Properties predicted by machine learning for real and hypothetical materials (not simulated directly):

Q: What does ML-hybrid DFT (HSE06) give for Fr₂PbNb₂O₇ (Imm2)?
A: The estimated Eg is 3.74 eV.

Task: estimate the ML-r2SCAN+rVV10 result for bilayer CrPSe₃ (remark: this method failed a lab check).
Answer: interfacial work of separation 0.287 J/m²

Task: estimate the ML-r2SCAN+rVV10 result for Y₆SiTe₃S₂ (C2/m).
Answer: formation enthalpy -1.78 eV/atom

Q: What does ML-DFT (r2SCAN) give for Nd₂Cd₆S₉ (P-31m)?
A: The electron band mass is 0.31 m₀.